Crystal & Space group & Functional & Largest shear d [pC/N] \\
\hline
trigonal ZnHfN$_{2}$ & P3m1 & ML-DFT-r2SCAN & 24.3 \\
monoclinic Ru$_{4}$MnSi$_{2}$S$_{7}$ & C2 & ML-r2SCAN and PBEsol+U & 4.6 \\
orthorhombic Sr$_{2}$ZnSb$_{2}$ & Cmc2$_{1}$ & ML-r2SCAN+rVV10 and r2SCAN & 77 \\
CoAlO3 & Pna21 & ML-r2SCAN+U and HSE06 & 2.79 \\
orthorhombic LiVHP$_{3}$O$_{10}$ & Pca2$_{1}$ & ML-r2SCAN+U and HSE06 & 4.9 \\
tetragonal La$_{2}$Ag$_{2}$O$_{2}$SeS & P4mm & ML-DFT-r2SCAN & 5.2 \\
Ag6TaAsS8 & P-4m2 & ML-r2SCAN+rVV10 and r2SCAN & 12.5 \\
triclinic BaAg$_{2}$SiSeO$_{3}$ & P1 & ML-r2SCAN+rVV10 and r2SCAN & 14.2 \\
tetragonal Hg$_{2}$CdZnTe$_{4}$ & I$\bar{4}$2m & ML-DFT-r2SCAN & 4.7 \\
triclinic BaAg$_{2}$SnSeS$_{3}$ & P1 & ML-r2SCAN+rVV10 and r2SCAN & 12.4 \\
monoclinic Ba$_{2}$VO$_{3}$(PO$_{4}$) & Cm & ML-r2SCAN+U and HSE06 & 6.3 \\
monoclinic Na$_{2}$CdSiSe$_{2}$S$_{2}$ & C2 & ML-DFT-r2SCAN & 40 \\